Surrogate-model predictions

## Pbca ZnAs(001) on Fm-3m GeTe(111)
surrogate r2SCAN+rVV10 results
work of separation: 0.52 J/m²

## M'-GdTaO4 (001) with an orthorhombic SrNbO3 (100) overlayer
surrogate r2SCAN+rVV10 results
remark: this method failed a lab check: work of separation
work of separation: 2.05 J/m²